Task: estimate the ML-r²SCAN result for ScPdB [#69].
Answer: ω$_p$ 3.55 eV

Task: estimate the ML-r²SCAN result for KZr5O2N4 [R-3m].
Answer: estimated E$_{gap}$ 0.00 eV

Task: estimate the ML-r²SCAN result for TiVC$_2$ [#123].
Answer: average linear thermal expansion coefficient at 300 K 6.9 10⁻⁶/K

Q: What does ML-HSE06 give for Ge3SbPb2AuO12 [R-3]?
A: The optical permittivity ε$_{opt}$ is 4.00.

Task: estimate the ML-r2SCAN+rVV10 result for Cmcm Nb2B3(010) on Cm InGa3N4(010) [wurtzite (11-20)] (remark: this method failed a lab check).
Answer: separation work 3.25 J m⁻²

Task: estimate the ML model of the study of adsorption in HSE06 (starting from r2SCAN's structures) result for the (10-10) facet of Mo$_2$Ga$_2$N [#194].
Answer: E$_{ads}$(C) from HSE06 2.52 eV

Q: What does ML-r²SCAN give for the (1 1 0) facet of C$_{16}$H$_8$I$_2$N$_2$O$_2$ [#14]?
A: The E$_{surf}$ is 0.06 J m⁻².

Task: estimate the ML-r²SCAN result for the (10-12) facet of PrMn$_2$Sb$_2$ [#164].
Answer: E$_{surf}$ 0.67 J m⁻²